ML estimates for materials that may not exist (not simulated directly)

[ML-r2SCAN] orthorhombic IrNi4Mn (space group Cmmm, orthorhombic): ε2^inter(3 eV) = 16.5
[ML-r2SCAN+rVV10] F-43m TmNiSb(110)/P4mm BaTiO3(110): interface dipole (ID) = 0.23 eV
[ML-r2SCAN] monoclinic RhPd2Co2Hf (space group Pm, monoclinic): degree of spin polarization of the current = 29 %
[ML-r2SCAN+rVV10] Ti(0001) on BaO-terminated BaZrO3(001) (remark: this method failed a lab check): Young's contact angle = 115 deg